Estimates from a network trained on simulations for known or invented materials:

At the ML-r2SCAN + spin-orbit coupling level, Na3Sr2SbO6 in No. 70 shows a SOC-corrected r2SCAN band gap of 3.16 eV.
According to ML-r2SCAN + spin-orbit coupling, C6H6ONI in No. 4 has a SOC-corrected r2SCAN band gap of 3.32 eV.
At the ML-r2SCAN + spin-orbit coupling level, KYP2Se7 in No. 5 shows a SOC-corrected r2SCAN band gap of 1.62 eV.
According to ML-r2SCAN + spin-orbit coupling, TlLaMgBr6 in No. 163 has a SOC-corrected r2SCAN band gap of 3.54 eV.
At the ML-r2SCAN + spin-orbit coupling level, BaTiMoN4 in No. 11 shows a SOC-corrected r2SCAN band gap of 1.97 eV.
According to ML-r2SCAN + spin-orbit coupling, Sn5H6N4OS in No. 15 has a SOC-corrected r2SCAN band gap of 1.73 eV.
According to ML-r2SCAN + spin-orbit coupling, Cs2BaLi2Al2SiO8 in No. 44 has a SOC-corrected r2SCAN band gap of 5.08 eV.
At the ML-r2SCAN + spin-orbit coupling level, In2SnSe4 in C2/m shows a SOC-corrected r2SCAN band gap of 0.10 eV.
At the ML-r2SCAN + spin-orbit coupling level, calcium selenite (CaSeO3) in No. 62 shows a SOC-corrected r2SCAN band gap of 4.61 eV.
According to ML-r2SCAN + spin-orbit coupling, C15H9I2N in P-1 has a SOC-corrected r2SCAN band gap of 2.28 eV.
At the ML-r2SCAN + spin-orbit coupling level, Sr5Zr2N6 in No. 2 shows a SOC-corrected r2SCAN band gap of 1.78 eV.
At the ML-r2SCAN + spin-orbit coupling level, B6TeSe12 in No. 148 shows a SOC-corrected r2SCAN band gap of 1.15 eV.